ML-DFT (r2SCAN) predicts that CoZr₂As (space group P2₁/m, no. 11) has a reflectance (650 nm) of 47.3 %. ML-DFT (r2SCAN) predicts that W4Sn (space group Fmmm) has a universal anisotropy index of 0.37. ML-r2SCAN+U predicts that K₂Fe₂O₇La₂ (space group P321, no. 150) has a distance to the next conduction band of its spin of 0.01 eV. ML-DFT (r2SCAN) predicts that Ga₈TiHf₂Se₂N₃ (space group P4/mmm, no. 123) has a permittivity at 633 nm (ε2) of 18.0.